Estimated by a model fitted to DFT

At the ML-predicted r²SCAN+rVV10 level, the LaZn(100)/Pm(0001) interface shows a work of separation of 2.23 J/m².
According to ML-predicted r²SCAN+rVV10, Pnma LaAsTe(100) on Fm-3m NaCl(110) has a work of separation of 0.45 J/m².
According to ML-predicted r²SCAN+rVV10, Pm-3m CuAu3(100) on Fm-3m NiSi2(111) has a work of separation of 2.64 J/m².
At the ML-predicted r²SCAN+rVV10 level, Fm-3m Fe3Al(100) on Fm-3m HfN(100) shows a work of separation of 3.33 J/m².
At the ML-predicted r²SCAN+rVV10 level, the MnBi(10-10)/BaSnO3(100) interface (remark: this method failed a lab check: work of separation) shows a work of separation of 1.03 J/m².
According to ML-predicted r²SCAN+rVV10, the Nb3Te4(10-10)/CaO(100) interface (remark: this method failed a lab check: work of separation) has a work of separation of 0.91 J/m².
At the ML-predicted r²SCAN+rVV10 level, the ScAl3(100)/Nb3Ge(100) interface shows a work of separation of 3.55 J/m².
According to ML-predicted r²SCAN+rVV10, Pm-3m FeRh(111) on Fm-3m PbSe(100) (remark: this method failed a lab check: work of separation) has a work of separation of 1.63 J/m².